Surrogate-model predictions

Compound & Symmetry & System & Method & Result \\
\hline
cubic Y2O3 & - & substitutional In on the Y site next to an interstitial H atom & estimated HSE06 & binding energy of the -3 complex -0.48 eV \\
β-Si3N4 & - & Cr atom at an interstitial site beside In on the Si site & ML-estimated HSE06 & pair binding energy at total charge -2 -0.09 eV \\
zinc-blende GaP & - & N on P's site next to Sc on Ga's site & ML-estimated HSE06 & reaction energy gain for N_P(0) + Sc_Ga(0) → N_P–Sc_Ga(0) 0.47 eV \\
HfO2 & Pca21 & Sr on Hf's site next to interstitial vanadium (V, which isn't a vacancy) & ML-predicted HSE06 & binding energy Eb (energy cost of separating the pair) for (Sr_Hf–vanadium_i)^+ from Sr_Hf^2- + vanadium_i^3+ 1.55 eV \\